Estimates, from a fitted model

# ML-estimated band gap [electron-volts]; ML-estimated linear thermal expansion coefficient [10⁻⁶/K]; ML-estimated static permittivity; ML-estimated formation enthalpy per atom [eV atom⁻¹]; ML-estimated highest zone-center phonon frequency [cm⁻¹]
AlK3Se3 | 3.2, 27.3, 7.4, -1.43, 360
Eu3As2Se8 | 1.1, 13.9, 17, -1.19, 255
Sn3MgCs2S8 | 2.6, 18.1, 10, -0.97, 413
ZnMgCs2Br6 | 5.5, 36.2, 7.2, -1.81, 271
Cu2RbI3 | 3.5, 29.9, 6.1, -0.78, 166
CdAg3PS4Se | 2.1, 10.3, 10, -0.36, 527
SrSiP2O8 | 7.9, 10.2, 7.6, -2.96, 1250
HfAgScS4 | 1.7, 7.9, 19, -1.58, 372
LiClO3 | 8.1, 44.1, 5.7, -0.78, 997
CaSbAsO2 | 1.5, 16.6, 17, -1.80, 601
Ag4CdSi2Se7 | 1.8, 8.3, 10, -0.40, 450
KPS2O8 | 7.4, 30.0, 6.2, -1.89, 1305
CdS0.66Se0.34 | 2.1, 3.9, 9, -0.76, 288
Cu0.7Li1.3ZnSnS4 | 2.0, 10.8, 9, -0.88, 419
Be3As2 | 1.3, 11.1, 13, -0.28, 602
Cd0.92Pd0.08Cl2 | 3.9, 23.8, 7.6, -1.24, 270